Estimated by a model fitted to DFT

Crystal; Functional; Remark; Work of separation [J/m²]
α-W(100)/tetragonal Pd4S(001) stack; ML-predicted r2SCAN+rVV10; -; 5.49
tetragonal MgSiAs2(101)/cubic ScNiBi(100) stack; ML-predicted r2SCAN+rVV10; -; 1.59
orthorhombic CuTe(001)/monoclinic Te2O5(10-1) stack; ML-predicted r2SCAN+rVV10; this method failed a lab check: work of separation; 0.27
NiAs-type RhTe(10-10)/antifluorite K2Te(111) stack; ML-predicted r2SCAN+rVV10; this method failed a lab check: work of separation; 0.26
Fm-3m Co2FeAl(100) on Im-3m Nb(110); ML-predicted r2SCAN+rVV10; -; 5.23
WC-type ZrTe(10-10)/cubic BaSe(100) stack; ML-predicted r2SCAN+rVV10; this method failed a lab check: work of separation; 0.33
tetragonal KInTe2(100)/trigonal CaCd2P2(0001) stack; ML-predicted r2SCAN+rVV10; -; 0.45
Pnma HfSi(210) on Pnma NiGe(101); ML-predicted r2SCAN+rVV10; -; 2.85
rhombohedral PdCoO2(0001)/monoclinic ScTaO4(110) stack; ML-predicted r2SCAN+rVV10; this method failed a lab check: work of separation; 1.82
hexagonal NbAu2(10-10)/orthorhombic Nb5B6(010) stack; ML-predicted r2SCAN+rVV10; -; 4.57
fcc Cu(110)/monoclinic BiO2(100) stack; ML-predicted r2SCAN+rVV10; this method failed a lab check: work of separation; 1.37
body-centered cubic Mo(100)/tetragonal Ir3Si(001) stack; ML-predicted r2SCAN+rVV10; -; 5.53
pyrochlore Bi2Ir2O7(100)/hexagonal AlN(11-20) stack; ML-predicted r2SCAN+rVV10; this method failed a lab check: work of separation; 2.06
Pnma CaTiO3(010) on Pnma LaCrO3(001); ML-predicted r2SCAN+rVV10; -; 1.43
I4/mmm NbGa3(112) on Cmc21 ZrGeTe4(010); ML-predicted r2SCAN+rVV10; this method failed a lab check: work of separation; 0.6
cubic PtSn2(111)/cubic ZnS(111)B stack; ML-predicted r2SCAN+rVV10; this method failed a lab check: work of separation; 0.92
cubic LaZn(110)/cubic Cu3NbS4(110) stack; ML-predicted r2SCAN+rVV10; this method failed a lab check: work of separation; 1.74
hexagonal Nb5N6(0001)/orthorhombic BaI2(001) stack; ML-predicted r2SCAN+rVV10; this method failed a lab check: work of separation; 1.02
trigonal SiTe2(01-11)/M'-type GdTaO4(001) stack; ML-predicted r2SCAN+rVV10; this method failed a lab check: work of separation; 0.7
Cmcm NiB(010) on P3121 BaZnO2(10-10); ML-predicted r2SCAN+rVV10; this method failed a lab check: work of separation; 1.33
Im-3m V(110) on P6/mmm YSi2(11-20); ML-predicted r2SCAN+rVV10; -; 3.41
Pm-3m YMg(111) on P42/mnm TaO2(110); ML-predicted r2SCAN+rVV10; -; 2.31
Sr(001) in contact with fluorite-type CeO2(110); ML-predicted r2SCAN+rVV10; this method failed a lab check: a work of adhesion's change between two substrates; 2.15
rhombohedral NaRhO2(10-14)/tetragonal MgF2(110) stack; ML-predicted r2SCAN+rVV10; -; 0.89